Approximate values from a learned model for known or invented materials:

At the ML-DFT-r2SCAN level, Tb3Pm3In5Ga5O24 (space group P4mm) shows an electron band mass of 0.3 m0. According to ML-DFT-r2SCAN, Ca2P2O7 (calcium pyrophosphate) (space group Imma) has an electron band mass of 0.5 m0. According to ML-DFT-r2SCAN, HgGa4As4S (space group I-4) has an electron band mass of 0.05 m0. At the ML-r2SCAN+rVV10 level, (NH4)2CdF4 (space group Pnma) shows an electron band mass of 0.5 m0. At the ML-DFT-r2SCAN level, Si2S3 (space group Pnma) shows an electron band mass of 0.6 m0. At the ML-r2SCAN+rVV10 level, C8H18N2AuO6 (space group P2_1) shows an electron band mass of 14 m0. At the ML-DFT-r2SCAN level, Mg2RuF6 (space group P4_2/mnm) shows an electron band mass of 7 m0. At the ML-DFT-r2SCAN level, Ba2Ho(BO3)2Br (space group P21/m) shows an electron band mass of 0.9 m0. At the ML-DFT-r2SCAN level, YScAl2O6 (space group P4_2/m) shows an electron band mass of 2.0 m0. At the ML-r2SCAN+rVV10 level, Sr2GeTe2S2 (space group Pnnm) shows an electron band mass of 0.4 m0. At the ML-r2SCAN+rVV10 level, ordered Mg0.5Zn0.5S (space group Cm) shows an electron band mass of 0.24 m0. According to ML-DFT-r2SCAN, SrPt(VSe4)2 (space group P-3) has an electron band mass of 1.9 m0.